Values estimated by a neural network for materials that may not exist (not calculations).

We ran ML-r2SCAN+rVV10 on a-ZnGaInOx (Zn:Ga:In = 41:37:22) (remark: a learned potential made the glass) and found that its Young's modulus is 101 GPa.

We ran ML-r2SCAN+rVV10 on amorphous Sr0.6B0.31Ni0.09 alloy (density 2.479 g/cm³) (remark: a learned potential made the glass) and found that its Young's modulus is 36 GPa.

When a-Na0.54S0.26Sb0.12Si0.08 is calculated with ML-r2SCAN+rVV10 (remark: a learned potential made the glass), the Young's modulus is 28 GPa.

When a-Se0.84Ge0.11Te0.05 is calculated with ML-r2SCAN+rVV10 (remark: a learned potential made the glass), the Young's modulus is 13 GPa.

When a-Ge0.5Zn0.37Sn0.07B0.06O1.6 is calculated with ML-r2SCAN+rVV10 (remark: a learned potential made the glass), the Young's modulus is 76 GPa.

When a-Si0.75Hf0.14Sr0.11O1.89 is calculated with ML-r2SCAN+rVV10 (remark: a learned potential made the glass), the Young's modulus is 69 GPa.

When amorphous silicon aluminum oxynitride (Al/(Si+Al) = 0.33, N/(N+O) = 0.73) is calculated with ML-r2SCAN+rVV10 (remark: a learned potential made the glass), the Young's modulus is 213 GPa.

We ran ML-r2SCAN+rVV10 on a-Se0.84Zn0.16 (remark: a learned potential made the glass) and found that its Young's modulus is 17 GPa.

When amorphous Mg44Al24As21Zn11 oxide is calculated with ML-r2SCAN+rVV10 (remark: a learned potential made the glass), the Young's modulus is 110 GPa.

We ran ML-r2SCAN+rVV10 on amorphous Zr20S11Te69 (remark: a learned potential made the glass) and found that its Young's modulus is 24 GPa.

We ran ML-r2SCAN+rVV10 on a-Ta0.31Y0.26Zr0.21Hf0.22O2.02 (remark: a learned potential made the glass) and found that its Young's modulus is 122 GPa.

When a-Si0.51Pb0.49O1.51 is calculated with ML-r2SCAN+rVV10 (remark: a learned potential made the glass), the Young's modulus is 42 GPa.

When a-B0.44Al0.43Si0.13O1.56 is calculated with ML-r2SCAN+rVV10 (remark: a learned potential made the glass), the Young's modulus is 73 GPa.

When a-Se0.56S0.32Ge0.12 is calculated with ML-r2SCAN+rVV10 (remark: a learned potential made the glass), the Young's modulus is 11 GPa.

When a-Si0.59P0.22Mg0.19O1.92 is calculated with ML-r2SCAN+rVV10 (remark: a learned potential made the glass), the Young's modulus is 65 GPa.

When amorphous silicon-carbon-hydrogen (8 at.% Si, 72 at.% C and 20 at.% H, density 2.140 g/cm³) is calculated with ML-r2SCAN+rVV10 (remark: a learned potential made the glass), the Young's modulus is 183 GPa.

We ran ML-r²SCAN on amorphous Fe0.58Cr0.31Zr0.11 alloy (remark: a learned potential made the glass; the modulus is about 15% above a fully relaxed glass's) and found that its Young's modulus is 116 GPa.

We ran ML-r2SCAN+rVV10 on a-Ti0.79Pb0.12Nb0.09O1.93 (remark: a learned potential made the glass) and found that its Young's modulus is 100 GPa.

We ran ML-r2SCAN+rVV10 on a-Ta0.33Ti0.31Zr0.31Ge0.05O2.17 (remark: a learned potential made the glass) and found that its Young's modulus is 110 GPa.

When a-Al0.8Ta0.2O1.7 is calculated with ML-r2SCAN+rVV10 (remark: a learned potential made the glass), the Young's modulus is 146 GPa.

When a-Mg0.38Ga0.33Hf0.24Sn0.05O1.46 is calculated with ML-r2SCAN+rVV10 (remark: a learned potential made the glass), the Young's modulus is 128 GPa.

We ran ML-r2SCAN+rVV10 on a-Hf0.63Al0.31Nb0.06O1.88 (remark: a learned potential made the glass) and found that its Young's modulus is 150 GPa.

We ran ML-r2SCAN+rVV10 on amorphous Ge52Si37Sn11 oxide (remark: a learned potential made the glass) and found that its Young's modulus is 55 GPa.

We ran ML-r2SCAN+rVV10 on amorphous Ca43Si41Y16 oxynitride with 47% N (remark: a learned potential made the glass) and found that its Young's modulus is 104 GPa.